Estimated by a model fitted to DFT

When AgScO2 (01-12) on a TaON (11-1) substrate is calculated with ML-predicted r2SCAN+rVV10, the work of separation is 1.69 J/m².

We ran ML-predicted r2SCAN+rVV10 on SrGa4 (101) on a Zr3Te (101) substrate and found that its work of separation is 2.53 J/m².

We ran ML-predicted r2SCAN+rVV10 on Fm-3m Rh(100) on R-3c LaCuO3(11-20) and found that its work of separation is 2.91 J/m².

We ran ML-predicted r2SCAN+rVV10 on B-terminated HfB2 (0001) covered by CuAu (101) (remark: this method has passed no lab check, and failed one on pairs that react) and found that its work of separation is 3.27 J/m².

When P4/mbm Hf3Ge2(100) on Pa-3 MgTe2(100) is calculated with ML-predicted r2SCAN+rVV10 (remark: this method failed a lab check: work of separation), the work of separation is 2.03 J/m².

We ran ML-predicted r2SCAN+rVV10 on TbZn (100) on a CaHBr (001) substrate (remark: this method failed a lab check: work of separation) and found that its work of separation is 0.5 J/m².

We ran ML-predicted r2SCAN+rVV10 on TaN (10-11) (P-62m) on an YB12 (110) substrate and found that its work of separation is 3.64 J/m².

We ran ML-predicted r2SCAN+rVV10 on HoTl (110) on a Ba3P4 (100) substrate (remark: this method failed a lab check: work of separation) and found that its work of separation is 1.33 J/m².

When InTe (110) on a Lu2WO6 (001) substrate is calculated with ML-predicted r2SCAN+rVV10 (remark: this method failed a lab check: work of separation), the work of separation is 0.78 J/m².

When Pd4S (100) on a FeNi3 (111) substrate is calculated with ML-predicted r2SCAN+rVV10, the work of separation is 3.46 J/m².

We ran ML-predicted r2SCAN+rVV10 on TiSe2 (0001) on an Ag3Sn (001) substrate and found that its work of separation is 0.69 J/m².

When bcc W (110) on a NdRhO3 (100) substrate is calculated with ML-predicted r2SCAN+rVV10 (remark: this method failed a lab check: work of separation), the work of separation is 4.23 J/m².

When Ta3AlC2 (0001) on a NdCd (111) substrate is calculated with ML-predicted r2SCAN+rVV10, the work of separation is 3.23 J/m².

We ran ML-predicted r2SCAN+rVV10 on Mo (110) on an AuSn4 (001) substrate and found that its work of separation is 2.93 J/m².

When Al-terminated LiAlO2 (101) covered by Os (0001) is calculated with ML-predicted r2SCAN+rVV10 (remark: this method failed a lab check: a work of adhesion's change between two substrates), the work of separation is 1.72 J/m².

When Y2SiO5 (001) covered by Re (0001) is calculated with ML-predicted r2SCAN+rVV10 (remark: this method failed a lab check: a work of adhesion's change between two substrates), the work of separation is 1.06 J/m².

When YAg (110) on a ZrS2 (0001) substrate is calculated with ML-predicted r2SCAN+rVV10 (remark: this method failed a lab check: work of separation), the work of separation is 1.76 J/m².

We ran ML-predicted r2SCAN+rVV10 on Ni3N (0001) on a BaH2 (001) substrate (remark: this method failed a lab check: work of separation) and found that its work of separation is 1.66 J/m².

We ran ML-predicted r2SCAN+rVV10 on Pd (110) on a HfSe3 (001) substrate (remark: this method failed a lab check: work of separation) and found that its work of separation is 1.77 J/m².

We ran ML-predicted r2SCAN+rVV10 on TiGe2 (001) on a MgB2 (10-11) substrate and found that its work of separation is 2.42 J/m².

When YCu5 (10-10) on a KBrO3 (11-20) substrate is calculated with ML-predicted r2SCAN+rVV10 (remark: this method failed a lab check: work of separation), the work of separation is 5.83 J/m².

When SrN2O6 (100) on a BaWO4 (112) substrate is calculated with ML-predicted r2SCAN+rVV10, the work of separation is 0.77 J/m².

When trigonal SiO2 (10-11) on an IrAs3 (110) substrate is calculated with ML-predicted r2SCAN+rVV10, the work of separation is 1.72 J/m².

We ran ML-predicted r2SCAN+rVV10 on MgAu (110) on a V2AlC (0001) substrate and found that its work of separation is 3.23 J/m².